Estimates for ideal, clean interfaces

crystal	theory	remark	result
cubic LuPd(110)/orthorhombic Ag2SeO4(011)	ML-estimated r2SCAN+rVV10	this method failed a lab check: work of separation	work per unit area to separate the interface into two free surfaces 3.34 J m-2
Ca(111) on MoO2(010)	ML-estimated r2SCAN+rVV10	this method has passed no lab check, and failed one on pairs that react	reversible work per unit area to separate the interface into two free surfaces 3.16 J m-2
orthorhombic ZrPtGe(100)/bcc Mo(110)	ML-estimated r2SCAN+rVV10	-	work per unit area to separate the interface into two free surfaces 3.86 J m-2
cubic Ar(110)/tetragonal PtS(101)	ML-estimated r2SCAN+rVV10	-	work per unit area to separate the interface into two free surfaces 0.14 J m-2
Sc(0001) on TaB(101)	ML-estimated r2SCAN+rVV10	this method has passed no lab check, and failed one on pairs that react	reversible work per unit area to separate the interface into two free surfaces 3.69 J m-2
fcc Ag(100)/cubic ScSe(100)	ML-estimated r2SCAN+rVV10	-	work per unit area to separate the interface into two free surfaces 0.99 J m-2
hexagonal HfB2(0001)/hexagonal Co(0001)	ML-estimated r2SCAN+rVV10	-	work per unit area to separate the interface into two free surfaces 4.89 J m-2
orthorhombic PtSi(101)/orthorhombic MoO3(100)	ML-estimated r2SCAN+rVV10	this method failed a lab check: work of separation	work per unit area to separate the interface into two free surfaces 1.07 J m-2
rhombohedral KDyS2(10-11)/rhombohedral Sr2NBr(10-11)	ML-estimated r2SCAN+rVV10	-	work per unit area to separate the interface into two free surfaces 0.81 J m-2
rhombohedral RbLaO2(0001)/rhombohedral LaCuO2(11-20)	ML-estimated r2SCAN+rVV10	-	work per unit area to separate the interface into two free surfaces 0.37 J m-2
Pb(001) on S-terminated Ti2SC(0001)	ML-estimated r2SCAN+rVV10	this method has passed no lab check, and failed one on pairs that react	reversible work per unit area to separate the interface into two free surfaces 0.95 J m-2
monoclinic Ta2O5(100)/rhombohedral NaBiO3(0001)	ML-estimated r2SCAN+rVV10	-	work per unit area to separate the interface into two free surfaces 0.43 J m-2
I-42d CuPN2(101) on Fm-3m NaCl(100)	ML-estimated r2SCAN+rVV10	-	work per unit area to separate the interface into two free surfaces 0.69 J m-2
fcc Pt(100)/cubic TiCoSb(100)	ML-estimated r2SCAN+rVV10	this method failed a lab check: work of separation	work per unit area to separate the interface into two free surfaces 4.05 J m-2
P4/nmm WO3(001) on Fm-3m RbCl(100)	ML-estimated r2SCAN+rVV10	-	work per unit area to separate the interface into two free surfaces 0.16 J m-2
tetragonal Nd2O2Te(103)/half-Heusler LiAlSi(110)	ML-estimated r2SCAN+rVV10	-	work per unit area to separate the interface into two free surfaces 0.97 J m-2